Surrogate-model predictions

ML-predicted r2SCAN+rVV10 predicts that I4/mcm W5Si3(100) on P6/mmm NbAu2(10-11) has a work of separation per unit area of 3.05 J/m2.

ML-predicted r2SCAN+rVV10 gives Gd$_2$BiO$_2$(103) (I4/mmm) covered by Ta$_3$B$_2$(100) (P4/mbm) a work of separation per unit area of 2.49 J/m2.

ML-predicted r2SCAN+rVV10 predicts that CoCr$_2$O$_4$(110) (Fd$\bar{3}$m) covered by Li$_2$O(111) (Fm$\bar{3}$m) has a work of separation per unit area of 1.14 J/m2.

ML-predicted r2SCAN+rVV10 gives Na$_2$O(111) (Fm$\bar{3}$m) covered by Nb(110) (Im$\bar{3}$m) (remark: this method failed a lab check: work of separation) a work of separation per unit area of 0.42 J/m2.

ML-predicted r2SCAN+rVV10 gives HfSi(001) (Pnma) covered by Ti$_2$O(10$\bar{1}$0) (P$\bar{3}$m1) a work of separation per unit area of 3.65 J/m2.

ML-predicted r2SCAN+rVV10 gives I4/mcm W5Si3(100) on Imm2 SrSi6N8(100) (remark: this method failed a lab check: work of separation) a work of separation per unit area of 2.21 J/m2.

ML-predicted r2SCAN+rVV10 gives SiC$_2$N$_4$(111) (Pn$\bar{3}$m) covered by Os(0001) (P6$_3$/mmc) (remark: this method failed a lab check: work of separation) a work of separation per unit area of 1.46 J/m2.

ML-predicted r2SCAN+rVV10 predicts that CuAlS$_2$(101) (I$\bar{4}$2d) covered by AlAs(110) (F$\bar{4}$3m) has a work of separation per unit area of 0.96 J/m2.

ML-predicted r2SCAN+rVV10 predicts that SnO(001) (P4/nmm) covered by HoHg(110) (Pm$\bar{3}$m) (remark: this method failed a lab check: work of separation) has a work of separation per unit area of 1.18 J/m2.

ML-predicted r2SCAN+rVV10 gives the Co2Si-structured Ni$_2$Si(101)–Ir(111) interface (remark: this method has passed no lab check, and failed one on pairs that react) an interface separation energy of 4.64 J/m2.

ML-predicted r2SCAN+rVV10 gives CuAu(110) (P4/mmm) covered by Hf$_2$Si(211) (I4/mcm) a work of separation per unit area of 3.69 J/m2.

ML-predicted r2SCAN+rVV10 predicts that SnO$_2$(110) (P4$_2$/mnm) covered by Ta$_2$Se$_3$(10$\bar{1}$) (P2$_1$/m) (remark: this method failed a lab check: work of separation) has a work of separation per unit area of 0.62 J/m2.

ML-predicted r2SCAN+rVV10 gives the WSi-terminated W5Si3-structured W$_5$Si$_3$(110)–La(001) interface (remark: this method has passed no lab check, and failed one on pairs that react) an interface separation energy of 3.02 J/m2.

ML-predicted r2SCAN+rVV10 gives P63/mmc Ru(0001) on F-43m AlP(111)B (remark: this method failed a lab check: work of separation) a work of separation per unit area of 3.26 J/m2.

ML-predicted r2SCAN+rVV10 predicts that Cmcm YSi(010) on Pm-3m SmRh(111) has a work of separation per unit area of 2.79 J/m2.

ML-predicted r2SCAN+rVV10 predicts that HfN(100) (Fm$\bar{3}$m) covered by SrGa$_4$(101) (I4/mmm) has a work of separation per unit area of 1.69 J/m2.